Surrogate-model predictions

According to ML-predicted HSE06, the Zn_Si substitutional defect and the F-on-C substitution on neighbouring sites in 4H-SiC has an energy released by the reaction F_C(+1) + Zn_Si(-2) → F_C–Zn_Si(-1) of 2.47 eV.
According to ML-predicted HSE06, the Hf monovacancy and Nb at a site normally held by Hf on neighbouring sites in polar orthorhombic HfO2 has a complex binding energy, Nb_Hf(+1) + v_Hf(0) → Nb_Hf–v_Hf(+1) of 0.4 eV.
At the ML-HSE06 level, a complex of N in place of one Ge atom and a Li interstitial in diamond-cubic Ge shows a binding energy with pair and constituents neutral of 1.35 eV.
According to ML-predicted HSE06, Sb occupying one Si site immediately neighbouring the Fe_i defect in silicon has a fixed-charge binding energy for Sb_Si(+1) + Fe_i(+1) → Sb_Si–Fe_i(+2) of -0.4 eV.
According to estimated HSE06, Nb at a site normally held by Si immediately neighbouring Be at an interstitial site in α-quartz SiO2 has a charge-conserving binding energy for Nb_Si(0) + Be_i(+2) → Nb_Si–Be_i(+2) of 0.49 eV.
At the surrogate HSE06 level, the first-neighbour pair formed by the S_P substitutional defect and the F_P substitutional defect in cubic GaP shows a pair binding energy at total charge -1 of 1.25 eV.
According to ML-estimated HSE06, Be on Ga's site next to interstitial N in beta-Ga2O3 (C2/m) has a binding energy (positive if they attract) (Fermi level at the conduction band's bottom) of -0.16 eV.
At the ML-predicted HSE06 level, a nearest-neighbor pair of an extra, interstitial O atom and a V_As vacancy in zinc-blende BAs shows a defect-pair binding energy for v_As(-1) + O_i(0) → v_As–O_i(-1) of 2.51 eV.
According to estimated HSE06, F on N's site next to interstitial Be in wurtzite GaN has a reaction energy gain for F_N(0) + Be_i(+2) + 2 e⁻ → F_N–Be_i(0) of 1.22 eV.
At the ML-estimated HSE06 level, the I_O-V_O pair in HfZrO4 (Pc) (an ordered alloy) shows an association energy for I_O(-1) + v_O(0) → I_O–v_O(-1) of 1.14 eV.
According to estimated HSE06, the Al_Sn-Y_Sn complex in α-SnO has a complex binding energy with E_F at mid-gap of 0.33 eV.
According to ML-estimated HSE06, Fe occupying one Ga site adjacent to Lu on the Ga sublattice in crystalline InGaZnO4, with Ga and Zn ordered in rows has a pair binding energy (Fe_Ga(+1) + Lu_Ga(0) → Fe_Ga–Lu_Ga(+1)) of 0.22 eV.
At the surrogate HSE06 level, one In atom in place of a host Ge atom with C substituting for O as its nearest neighbour in rutile GeO2 shows a binding energy evaluated at the valence band's top of 2.65 eV.
According to ML-predicted HSE06, indium in place of one aluminum atom paired with lutetium substituting for aluminum in alpha-Al2O3 (R-3c) has a binding energy at E_F = the valence band's top of -0.08 eV.
According to ML-HSE06, S on the C sublattice and Te occupying one C site side by side in C (Fd-3m) has a binding energy (positive if they attract) (between neutral defects) of 2.71 eV.
At the ML-estimated HSE06 level, the V_N-Li_i complex in cubic BN shows a binding energy at E_F = the conduction band's bottom of 4.12 eV.
At the estimated HSE06 level, the 1NN complex of an extra O atom between lattice sites with the Ni_i defect in bixbyite In2O3 (Ia-3) shows a binding energy for all-neutral constituents of 1.63 eV.
At the ML-estimated HSE06 level, Na at a site normally held by Sn in the first coordination shell of In occupying one Sn site in rutile SnO2 (P42/mnm) shows a binding energy of the pair in charge state -2 of 0.17 eV.
According to ML-estimated HSE06, a complex of substitutional Li on the Al site and Mn on the Al sublattice at nearest-neighbour separation in wurtzite AlN (P63mc) has a stabilization energy of the pair in Li_Al(0) + Mn_Al(+1) → Li_Al–Mn_Al(+1) of 1.03 eV.
According to ML-estimated HSE06, one H atom in an interstitial position immediately neighbouring S substituting for O in monoclinic ZrO2 (P21/c) has a binding energy for E_F pinned at the host's own trapped hole's level of -0.68 eV.
According to surrogate HSE06, the nearest-neighbour pair of B substituting for Si and S on the Ge sublattice in zinc-blende SiGe (F-43m) (an ordered alloy) has a complex binding energy, B_Si(-1) + S_Ge(0) → B_Si–S_Ge(-1) of 0.3 eV.
At the estimated HSE06 level, substitutional Ag on the Be sublattice paired with an extra, interstitial N atom in wurtzite BeO (P63mc) shows a reaction energy gain for Ag_Be(0) + N_i(+1) → Ag_Be–N_i(+1) of 1.21 eV.
According to surrogate HSE06, C on N's site next to interstitial Fe in beta-Si3N4 has a binding energy (Fermi level at mid-gap) of 1.4 eV.
According to ML-predicted HSE06, a complex of Ti substituting for Ga and interstitial Cu in zinc-blende GaAs has a pair binding energy for a Fermi level at the conduction band's bottom of 0.38 eV.